Please note that all values here are machine-learned estimates of the indicated method's results, not actual calculations or measurements. Some random noise has been added.

Note on the first-neighbour pair formed by the Mn_i defect and a substitutional Cl atom in Ge (remark: all defects neutral): binding energy with estimated HSE06 is 2.1 eV.
For a system consisting of Al3Sc(111) deposited over 1/3 ML of Cl on rhombohedral oxyfluoride-type YOF(0001) (remark: this method failed a lab check: a work of adhesion's change between two substrates), the estimated r2SCAN+rVV10 work of separation (relaxed separated slabs minus the joined interface, per unit area, with the impurity on its preferred side) is 0.2 J/m².
Estimated defect-pair binding energy (all species neutral, positive for attraction) for a pair of adjacent defects in SiGe (F-43m) comprising interstitial Au and H at a site normally held by Si (estimated HSE06): 3.0 eV.
We report the estimated r2SCAN+rVV10 interfacial work of separation for an overlayer of Cu(111) on Ti-ended TiB2(0001) (aluminium diboride structure) with a sheet density of 8.4e14 N atoms per cm² at the buried interface (remark: this method has passed no lab check, and failed one on pairs that react) as about 2.65 J/m².
According to estimated r2SCAN+rVV10, the relaxed interfacial work of separation for CuAu(101) on Ti-ended aluminium diboride-type TiB2(0001) with Mn at a coverage of 0.19 ML trapped beneath the film (remark: this method has passed no lab check, and failed one on pairs that react) equals about 3.94 J/m2.
Estimated r2SCAN | one Pt atom in an interstitial position at the junction of NiGe and Si(111) (remark: an idealized interface) | energy of segregation (dopant at the optimal interface site minus dopant in the semiconductor) | -2.0 eV
What does estimated HSE06 give for the pair dissociation energy (energy needed to split the neutral pair into isolated neutral defects) of a defect pair in zinc-blende ZnTe with the Ti interstitial next to one Na atom in place of a host Zn atom? 2.3 eV.
The incremental interstitial binding energy for the vacancy-dopant cluster NV in silicon with a single H interstitial attached (remark: all defects neutral), according to estimated HSE06, is 2.67 eV.
The complex binding energy (sum of the two neutral formation energies minus that of the neutral pair) that estimated HSE06 assigns to the 1NN complex of a single Nb atom replacing La with one Au atom in place of a host La atom in LaAlO3 is about 3.9 eV.
For the Nb_i defect at the plane of contact between HfGe2 (C49) and Si(110) (remark: an idealized interface), the interfacial segregation energy (energy at the preferred interface site, taking the semiconductor interior as zero) at the estimated r2SCAN level of theory is -1.8 eV.
What does estimated r2SCAN give for the segregation energy of the Al_Si substitutional defect at the interface that Si(111) forms with CrGe (FeSi type) (remark: an idealized interface)? -1.9 eV.
For an extra Cr atom between lattice sites placed at the Ni2In3 (relaxed from COD 1538148)-on-Si(001) interface (remark: an idealized interface), we find the estimated r2SCAN segregation energy (final minus initial energy as the dopant leaves the semiconductor interior for the best interface site) to be -1.58 eV.
Question: For one Sc atom in an interstitial position trapped by the dopant-decorated vacancy B4V in Si (Fd-3m), what is the trapping energy (energy released when the neutral cluster binds one more neutral interstitial) in estimated HSE06? Answer: about 3.9 eV.
The table lists the estimated r2SCAN dopant segregation energy (positive if the dopant prefers the semiconductor interior to every interface site) for RhSi on Ge(001) with a single H interstitial at the interface (remark: an idealized interface) as -1.02 eV.
Estimated HSE06 | substitutional Se on the O site paired with a single Si atom replacing O at nearest-neighbour distance in GeO2 (P42/mnm) | pairing energy (isolated neutral defects minus neutral pair, positive if bound) | -0.5 eV
With estimated HSE06, the binding energy (neutral pair relative to its separate neutral parts, positive if bound) for a single Cr interstitial adjacent to substitutional As on the Si site in silicon is 0.75 eV.
In this work, the pairing energy (isolated neutral defects minus neutral pair, positive if bound) for an extra Nb atom between lattice sites in the first coordination shell of substitutional Sc on the B site in BAs at the estimated HSE06 level is about 1.64 eV.
Density functional theory with estimated HSE06 puts the total cluster binding energy for a vacancy with one Sb and one Be on neighbouring lattice sites in Si (remark: all defects neutral) at 3.40 eV.
